To the reader: each result here is what a machine-learned model estimates the named functional would give, not a calculation or measurement. Some random noise has been added.

For Zn at an interstitial site and a single C atom replacing Se side by side in WSe2 (P63/mmc), the neutral-state binding energy at the ML-predicted HSE06 level of theory is about 2.64 eV.
Property: pair dissociation energy (energy needed to split the neutral pair into isolated neutral defects); system: monolayer MoTe2 containing one N atom adsorbed on the sheet and an extra Ti atom on the monolayer as nearest neighbours; ML-predicted HSE06 value: 1.24 eV.
Note on the nearest-neighbour configuration of the Co interstitial and interstitial W in hafnon, HfSiO4: binding energy (energy released when two neutral defects form a neutral pair) with ML-predicted HSE06 is 1.8 eV.
If you need the binding energy (neutral pair relative to its separate neutral parts, positive if bound) for Zn substituting for Al immediately neighbouring a vacancy on the O sublattice in LaAlO3, ML-predicted HSE06 gives about 3.99 eV.
Next is one Cl atom in an interstitial position and one Cu atom in an interstitial position side by side in zinc-blende ZnTe, where ML-predicted HSE06 puts the binding energy (drop in energy from two distant neutral defects to one neutral pair) at about 1.71 eV.
For a complex of the Hf interstitial and Mg occupying one B site at nearest-neighbour separation in bulk hexagonal BN, the ML-predicted HSE06 pair dissociation energy (energy needed to split the neutral pair into isolated neutral defects) is 6.3 eV.
Property: pair binding strength (energy by which the neutral pair lies below its separate neutral constituents); system: the nearest-neighbour configuration of interstitial Sc and the Re_Ga substitutional defect in wurtzite GaN; ML-predicted HSE06 value: about 0.28 eV.
For a defect pair in anatase TiO2 with substitutional As on the O site next to the Ni_Ti substitutional defect, the complex binding energy (sum of the two neutral formation energies minus that of the neutral pair) at the ML-predicted HSE06 level of theory is 2.5 eV.
The ML-predicted HSE06 functional places the binding energy (energy released when two neutral defects form a neutral pair) for substitutional O on the F site with the H_F substitutional defect as its nearest neighbour in fluorite CaF2 at 2.9 eV.
The ML-predicted HSE06 pair binding strength (energy by which the neutral pair lies below its separate neutral constituents) for a pair of adjacent defects in litharge-type SnO comprising Br substituting for O and a single As atom replacing O is about 0.76 eV.
With exchange and correlation described by ML-predicted HSE06, the association energy (energy released on pairing, with all species neutral) for a complex of Na at a site normally held by In and substitutional Al on the In site at nearest-neighbour separation in InGaAs2 (P-4m2) is about 0.2 eV.
In the ML-predicted HSE06 description of substitutional Ge on the Ti site adjacent to a vacancy on the O sublattice in TiO2 (P42/mnm), the association energy (energy released on pairing, with all species neutral) is about 0.50 eV.
For the nearest-neighbour configuration of Mn substituting for In and a single O atom replacing P in zinc-blende InP, the ML-predicted HSE06 binding energy (neutral pair relative to its separate neutral parts, positive if bound) is 0.0 eV.
For substitutional As on the Mo site paired with Mn occupying one Te site at nearest-neighbour distance in monolayer MoTe2 (remark: all defects neutral), the binding energy at the ML-predicted HSE06 level of theory is about 1.78 eV.
For a single As vacancy adjacent to the Pd-on-In substitution in In0.5Ga0.5As, with In and Ga in alternate (001) planes (the real alloy is mostly random), ML-predicted HSE06 gives the pair dissociation energy (energy needed to split the neutral pair into isolated neutral defects) as 0.0 eV.
